Rough figures, taken from calculations and perturbed at random.

We report the approximate DFT-HSE06 metastable transition level ε(+/2+) measured down from the CBM for the V_O–V_O center in alpha-quartz SiO2 (P3_221, trigonal) (remark: v_O–v_O(+2) may not be converged) as about 3.89 eV.
This section concerns the V_O–C_O center in ordered Hf0.5Zr0.5O2 (Pc, monoclinic, alloy with ordered site occupancy), whose metastable transition level ε(4+/5+) measured down from the CBM in approximate DFT-HSE06 is about 3.55 eV.
With approximate DFT-HSE06, the metastable transition level ε(+/2+) measured down from the CBM for the N_O–Ga_Zn center in InGaZnO4 (P2/m, monoclinic, alloy with ordered site occupancy) is 2.6 eV.
With exchange and correlation described by approximate DFT-HSE06, the metastable transition level ε(2-/-) measured down from the CBM for the P_Si–Ga_Si center in α-quartz SiO2 (remark: the host may rearrange around Ga_Si–P_Si(-2)) is 2.1 eV.
Approximate DFT-HSE06 puts the metastable transition level ε(0/+) measured down from the CBM for the C_Al–C_Al center in α-Al2O3 (R-3c, rhombohedral) (remark: the host may rearrange around C_Al–C_Al(0); C_Al–C_Al(0) may not be converged) at about 7.13 eV.
For the metastable transition level ε(-/0) measured down from the CBM of an O_i center in ordered Hf0.5Zr0.5O2 (Pc, monoclinic, alloy with ordered site occupancy), approximate DFT-HSE06 yields 3.0 eV.
For a system consisting of the Ca_Zr–Al_Zr center in monoclinic ZrO2 (P2_1/c, monoclinic), the approximate DFT-HSE06 metastable transition level ε(3-/2-) measured down from the CBM is about 3.60 eV.
The metastable transition level ε(2-/-) measured down from the CBM obtained with approximate DFT-HSE06 for N on O's site next to Si on Y's site in cubic Y2O3 (Ia-3) is 0.7 eV.
Estimated metastable transition level ε(2-/-) measured down from the CBM for the Y_Hf–F_O center in ordered Hf0.5Zr0.5O2 (Pc, monoclinic, alloy with ordered site occupancy) (approximate DFT-HSE06): 0.5 eV.
